crystal & functional & remark & density (d) [g/cc] \\
\hline
amorphous Ta$_{0.66}$La$_{0.34}$O$_{x}$N$_{y}$ (N/(N+O) = 0.44) & ML-r²SCAN+rVV10 & a learned potential made the glass & 7.99 \\
amorphous Ge$_{50}$Se$_{38}$Sn$_{12}$ & ML-r²SCAN+rVV10 & a learned potential made the glass & 5.17 \\
Al$_{13}$Fe$_{68}$Si$_{7}$Y$_{12}$ glass & ML-r2SCAN meta-GGA & a learned potential made the glass & 6.14 \\
amorphous Zr$_{0.86}$P$_{0.08}$Al$_{0.06}$O$_{2.01}$ & ML-r²SCAN+rVV10 & a learned potential made the glass & 5.13 \\
amorphous Ge$_{0.2}$Te$_{0.4}$Se$_{0.4}$ & ML-r²SCAN+rVV10 & a learned potential made the glass & 4.84 \\
amorphous Co46La41Ti13 oxide & ML-r²SCAN+rVV10 & a learned potential made the glass & 5.82 \\
amorphous Ge$_{16}$Nb$_{34}$P$_{50}$ & ML-r²SCAN+rVV10 & a learned potential made the glass & 5.72 \\
Fe$_{0.9}$La$_{0.1}$ glass & ML-r2SCAN meta-GGA & a learned potential made the glass & 7.29 \\
amorphous Ba$_{0.34}$Zr$_{0.27}$Si$_{0.23}$La$_{0.16}$O$_{1.58}$ & ML-r²SCAN+rVV10 & a learned potential made the glass & 4.95 \\
B$_{14}$Ni$_{83}$Zr$_{3}$ glass & ML-r2SCAN meta-GGA & a learned potential made the glass & 8.58 \\
Co$_{38}$Cu$_{28}$Zr$_{34}$ glass & ML-r2SCAN meta-GGA & a learned potential made the glass & 7.93 \\
Al$_{65}$Cr$_{22}$Zr$_{13}$ glass & ML-r2SCAN meta-GGA & a learned potential made the glass & 4.18 \\
amorphous Si$_{0.3}$P$_{0.3}$Al$_{0.2}$Ca$_{0.2}$O$_{1.85}$ & ML-r²SCAN+rVV10 & a learned potential made the glass & 2.60 \\
amorphous Hf43Ta31Nb26 oxide & ML-r²SCAN+rVV10 & a learned potential made the glass & 7.36 \\
amorphous Si$_{0.5}$B$_{0.44}$Mg$_{0.06}$O$_{x}$N$_{y}$ (N/(N+O) = 0.33) & ML-r²SCAN+rVV10 & a learned potential made the glass & 2.29 \\
amorphous Hf$_{0.57}$La$_{0.36}$Mg$_{0.07}$O$_{1.75}$ & ML-r²SCAN+rVV10 & a learned potential made the glass & 7.87 \\
amorphous Hf$_{0.79}$Si$_{0.21}$O$_{2}$ & ML-r²SCAN+rVV10 & a learned potential made the glass & 7.93 \\
amorphous Sb$_{6}$Se$_{70}$Te$_{24}$ & ML-r²SCAN+rVV10 & a learned potential made the glass & 4.84 \\
amorphous Si$_{0.73}$Sc$_{0.22}$Sr$_{0.05}$O$_{1.84}$ & ML-r²SCAN+rVV10 & a learned potential made the glass & 2.66 \\
amorphous In$_{0.73}$Hf$_{0.17}$Zn$_{0.1}$O$_{1.535}$ & ML-r²SCAN+rVV10 & a learned potential made the glass & 7.29 \\
amorphous Al$_{0.75}$Sn$_{0.13}$Sr$_{0.12}$O$_{1.505}$ & ML-r²SCAN+rVV10 & a learned potential made the glass & 3.90 \\
amorphous La35Ba32Ti30Co3 oxide & ML-r²SCAN+rVV10 & a learned potential made the glass & 5.28 \\
amorphous Al$_{0.7}$La$_{0.22}$Sr$_{0.08}$O$_{1.46}$ & ML-r²SCAN+rVV10 & a learned potential made the glass & 4.09 \\
amorphous In$_{0.64}$Mg$_{0.14}$Ga$_{0.12}$Sn$_{0.1}$O$_{1.48}$ & ML-r²SCAN+rVV10 & a learned potential made the glass & 6.31 \\